Surrogate-model predictions

| Crystal | Space group | Case | Theory | Migration barrier [eV] |
|---|---|---|---|---|
| SiC | F-43m | -2 state of Y(C) diffusing via V(C), 3C | ML-predicted r2SCAN | 4.72 |